Rough figures, taken from calculations and perturbed at random

GeO2 [P42/mnm], Sn migration by the vacancy mechanism, rutile, on Ge's site, paired with a vacancy of Ge, charge -4 by approximate r2SCAN meta-GGA -> migration barrier (along [0 0 1]) 2.84 eV
zinc-blende boron nitride, complex of a vacancy on the B sublattice and a vacancy on the N sublattice (VB–VN) by approximate HSE06 hybrid DFT (remark: v_N can rearrange into a lower defect) -> binding energy (positive if they attract) (v_B(0) + v_N(+1) → v_B–v_N(+1)) 2.39 eV
monoclinic hafnium oxide [#14], complex of Si replacing Hf and Zr replacing Hf (SiHf–ZrHf) by approximate HSE06 hybrid DFT (remark: some electrons of Si_Hf–Zr_Hf(-2) may be the host's own) -> transition level above valence band (-1/-2) 5.1 eV
α-Al2O3 [R-3c], C on Al's site next to C on Al's site by approximate HSE06 hybrid DFT (remark: C_Al–C_Al(-4) may not be converged; C_Al–C_Al(-6) may not be converged) -> transition level above valence band (-4/-6) 6.98 eV